Estimates, from a fitted model

For each compound: ML-estimated band gap [eV]; ML-estimated high-frequency dielectric constant
Cs2AgBi0.98Ce0.02Cl6: 2.72, 3.95
Li2CdGeSe4: 2.20, 5.4
LuScSe3: 1.50, 7.6
Ba5Sn2As6: 0.46, 10.4
EuHf0.04Zr0.96S3: 1.07, 8.7
NaYSe2: 3.23, 5.3
Ba2Sr(LaO3)2: 4.75, 3.94
Cs2HgSn3Te8: 1.14, 7.6
Cu2CdCr3S8: 0.88, 9.8
K0.98Rb0.02CdCO3F: 5.24, 2.45
BaTi4Ni3O12: 2.33, 5.3
KTe2B: 1.96, 5.3
TlAg2AsPbSe5: 1.24, 10.5
Mo0.54W0.46S2: 2.00, 11.7
CaHf0.9Te0.1O3: 5.12, 4.02
RuSb1.94Ag0.06: 0.32, 22.8
Al0.95Ga0.05As (F-43m): 2.23, 8.2
In0.9979Co0.0021N: 0.82, 6.9
Y2O5: 4.34, 3.61
Li2Cr4Se4O25: 2.29, 3.76
NaInN4O12: 4.28, 2.46
NaYSb2S6: 1.68, 7.5
Sr2B4Pb2O10: 4.02, 3.44
YZn2SiSnP5: 1.34, 10.5
InSb2Se4Cl: 1.37, 11.0
Ni0.85Zn0.15O (P-1): 3.75, 4.87
CuAs2BiS6: 1.17, 10.1
Sr2YNb0.3Ta0.7O6: 4.22, 4.06
KGaTe2: 1.65, 6.5
Ni2WO4: 2.27, 5.1
Cu2MgSn0.8Ge0.2S4: 1.75, 6.3
GdFe3Ge2O9: 2.37, 3.90